To the reader: each result here is what a machine-learned model estimates the named functional would give, not a calculation or measurement. Some random noise has been added.

Within estimated r2SCAN+rVV10, the work of separation (relaxed, with the impurity staying on whichever surface gives the lower energy) for TiAl(101) on ZrO2-ended BaZrO3(001) (cubic perovskite structure) with S impurities at 1.3e15 cm⁻² between them (remark: this method failed a lab check: a work of adhesion's change between two substrates) comes to 0.51 J/m².
The estimated r2SCAN result for the dopant segregation energy (positive if the dopant prefers the semiconductor interior to every interface site) of the Mn5Ge3 (Mn5Si3 type)/SiGe(110) interface with the Sn_Si substitutional defect (remark: an idealized interface) is -0.2 eV.
Question: For a defect pair in silicon with Be occupying one Si site next to Sr at a site normally held by Si, what is the neutral complex binding energy in estimated HSE06? Answer: 2.4 eV.
What does estimated HSE06 give for the total binding energy (neutral cluster relative to all its separate neutral parts, positive if bound) of a vacant site bordered by two P and one C in substitutional positions in Ge? 3.0 eV.
The short answer is that the estimated HSE06 attachment energy (one extra neutral interstitial joining a neutral cluster, positive if bound) for a cluster of one Al substituted next to a vacancy in Ge with interstitial Ti attached is 2.5 eV.
The estimated HSE06 data give the association energy (energy released on pairing, with all species neutral) for a complex of O substituting for Si and As occupying one Si site at nearest-neighbour separation in SiGe as 0.7 eV.
